Machine-learning estimates, not calculations

ML-estimated r²SCAN+rVV10 gives a cubic YSb(100)/anti-Ruddlesden–Popper Ca$_4$Bi$_2$O(001) junction (remark: this method failed a lab check: work of separation) a work of interfacial separation of 0.48 J/m2. ML-estimated r²SCAN+rVV10 predicts that I4/mmm Hf3Te2(001) on Fd-3m HfMo2(100) has a work of interfacial separation of 2.06 J/m2.